* Sr2YAg5Se6 [#12], (001) surface plane: ML-r2SCAN meta-GGA VBM depth below vacuum 5.35 eV
* HfSi7Cl4O14 [#4], (111) surface plane: ML-r2SCAN+rVV10 VBM depth below vacuum 7.17 eV
* Cs4HfO4 [#72], (010) surface plane: ML-r2SCAN meta-GGA VBM depth below vacuum 2.73 eV
* CaPtF6 [R-3], (01-12) surface: ML-r2SCAN meta-GGA VBM depth below vacuum 8.15 eV
* AlSCl [#164], (01-12) surface plane: ML-r2SCAN+rVV10 VBM depth below vacuum 7.21 eV
* Sc2Ta2Fe3Rh15O34 [#129], (112) surface plane: ML-r2SCAN+U VBM depth below vacuum 5.13 eV
* PrOCl (praseodymium oxychloride) [#129], (001) surface plane: ML-r2SCAN meta-GGA (remark: 4f levels left out) VBM depth below vacuum 7.52 eV
* C4H2Cl2N2 [#14], (11-1) surface plane: ML-r2SCAN meta-GGA VBM depth below vacuum 6.70 eV
* Cu2MgGeO2S2 [Pmn21], (010) surface: ML-r2SCAN+rVV10 VBM depth below vacuum 5.09 eV
* PHSF2 [P21/c], (10-2) surface: ML-r2SCAN meta-GGA VBM depth below vacuum 7.08 eV
* In2V3F9 [#12], (100) surface plane: ML-r2SCAN meta-GGA VBM depth below vacuum 4.22 eV
* WO3 (tungstic oxide) [#185], (10-10) surface plane: ML-r2SCAN meta-GGA VBM depth below vacuum 8.37 eV
* Zn2TaN3 [#44], (100) surface plane: ML-r2SCAN meta-GGA VBM depth below vacuum 5.42 eV
* Ba4Sb4Te11 [#58], (100) surface plane: ML-r2SCAN meta-GGA VBM depth below vacuum 4.66 eV
* HfMg2Zn4Se4S4 [#1], (111) surface plane: ML-r2SCAN+rVV10 VBM depth below vacuum 6.14 eV
* Y2ScAlO6 [#77], (110) surface plane: ML-r2SCAN meta-GGA VBM depth below vacuum 5.59 eV
* CaSmInO4 [#107], (110) surface plane: ML-r2SCAN meta-GGA (remark: 4f levels left out) VBM depth below vacuum 5.91 eV
* SrMg2Ga2N4 [#12], (20-3) surface plane: ML-r2SCAN meta-GGA VBM depth below vacuum 3.49 eV
* Na2Al2Bi2O7 [Fdd2], (110) surface: ML-r2SCAN meta-GGA VBM depth below vacuum 5.40 eV
* BaThN2 [#166], (10-14) surface plane: ML-r2SCAN meta-GGA VBM depth below vacuum 2.43 eV
* BaNa4TiSiO7 [#2], (1-10) surface plane: ML-r2SCAN meta-GGA VBM depth below vacuum 4.24 eV
* Tl3VSe4 [#217], (110) surface plane: ML-r2SCAN+rVV10 VBM depth below vacuum 5.36 eV
* MgTiN2 [#227], (100) surface plane: ML-r2SCAN meta-GGA VBM depth below vacuum 4.28 eV
* YSF [P213], (110) surface: ML-r2SCAN+rVV10 VBM depth below vacuum 6.32 eV